Throughout this document, values are a machine-learned model's estimates of what the named functional would produce, not calculations or measurements. Some random noise has been added.

We consider Sb substituting for Si at the boundary between SiGe(001) and a film of Al (fcc) (remark: an idealized interface), for which the ML-estimated r2SCAN solute segregation energy (energy with the dopant at its preferred interface site less that with it in the semiconductor) is -0.9 eV.
For the relaxed separation work (lower of the values for leaving the impurity on the film or on the substrate) for an overlayer of W(110) on C-ended ζ-Fe2N-type W2C(110) with Mg at a coverage of 3/4 ML at the buried interface (remark: not checked against measurements), the ML-estimated r2SCAN value is 2.5 J/m2.
We report the ML-estimated HSE06 complex binding energy (sum of the two neutral formation energies minus that of the neutral pair) for Bi on the Ga sublattice paired with one Hf atom in an interstitial position at nearest-neighbour distance in wurtzite GaN as about 0.8 eV.
As for the H_O substitutional defect and the Ru_Zr substitutional defect side by side in ZrO2 (remark: all defects neutral), the pairwise binding energy with ML-estimated HSE06 comes out at 1.1 eV.
The ML-estimated HSE06 functional places the binding energy (energy released when two neutral defects form a neutral pair) for Ta at an interstitial site directly beside S at a site normally held by O in crystalline InGaZnO4, with Ga and Zn ordered in rows at about -0.2 eV.
For a system consisting of Ge (Fd-3m) containing Au at an interstitial site and the Ni-on-Ge substitution as nearest neighbours, the ML-estimated HSE06 neutral complex binding energy is 1.2 eV.
